Machine-learning estimates for real and hypothetical materials (not first-principles results).

Task: estimate the ML-DFT-r2SCAN result for Li₃FeO₃ (space group P4₂/mnm).
Answer: mean longitudinal optical phonon energy 75.2 meV

Q: What does ML-DFT-r2SCAN give for Y₄Ga₇Si₆N₁₉ (space group Cm)?
A: The mean longitudinal optical phonon energy is 61.8 meV.

Q: What does ML-r2SCAN+rVV10 and r2SCAN give for Sc₃InSnSe₇ (space group P6₃)?
A: The mean longitudinal optical phonon energy is 24.8 meV.

Task: estimate the ML-DFT-r2SCAN result for Na₂HgBr₄ (space group Pnma).
Answer: mean longitudinal optical phonon energy 17.6 meV

Task: estimate the ML-r2SCAN+rVV10 and r2SCAN result for MgBi₂Te₄ (space group I4̄).
Answer: mean longitudinal optical phonon energy 14.7 meV

Task: estimate the ML-DFT-r2SCAN result for CsPO₃ (space group R3m).
Answer: mean longitudinal optical phonon energy 35.1 meV

Task: estimate the ML-DFT-r2SCAN result for CsBa(CO₃)F (space group P6̄2m).
Answer: mean longitudinal optical phonon energy 35.1 meV

Q: What does ML-DFT-r2SCAN give for PdZn₃O₄ (space group Cm)?
A: The mean longitudinal optical phonon energy is 57.3 meV.

Q: What does ML-DFT-r2SCAN give for RbZn₂(SeO₃)₂(OH) (space group P1̄)?
A: The mean longitudinal optical phonon energy is 38.9 meV.

Q: What does ML-DFT-r2SCAN give for Rb₄SrZn₃Sn₂O₁₀ (space group C2/m)?
A: The mean longitudinal optical phonon energy is 46.6 meV.

Task: estimate the ML-DFT-r2SCAN result for Rb₂O (space group Fm3̄m).
Answer: mean longitudinal optical phonon energy 38.2 meV

Task: estimate the ML-DFT-r2SCAN result for TiZnGaFeO6 (space group Fdd2).
Answer: mean longitudinal optical phonon energy 73.0 meV